Machine-learning estimates, not calculations

| formula | theory | remark | work of separation [J/m²] |
|---|---|---|---|
| trigonal Sb$_2$Te(0001) grown on L12 NbRh$_3$(110) | ML-r2SCAN+rVV10 | - | 2.7 |
| P4/mbm V3B2(201) on Fm-3m Ag(100) | ML-r2SCAN+rVV10 | - | 2.7 |
| orthorhombic Ag$_2$BaSnS$_4$(001) grown on trigonal CaIr$_2$P$_2$(10$\bar{1}$0) | ML-r2SCAN+rVV10 | - | 1.2 |
| cubic InP(110) grown on cubic BeSe(110) | ML-r2SCAN+rVV10 | - | 0.3 |
| Pm-3m TmIn3(111) on P-31m PbSb2O6(11-20) | ML-r2SCAN+rVV10 | this method failed a lab check: work of separation | 2.3 |
| cubic Fe$_4$N(110) grown on body-centered cubic Mo(100) | ML-r2SCAN+rVV10 | - | 4.6 |
| CuZn(110) on SrF2(110) (fluorite structure) | ML-r2SCAN+rVV10 | this method failed a lab check: a work of adhesion's change between two substrates | 0.4 |
| hexagonal TiSe(10$\bar{1}$0) grown on tetragonal NiF$_2$(100) | ML-r2SCAN+rVV10 | this method failed a lab check: work of separation | 0.4 |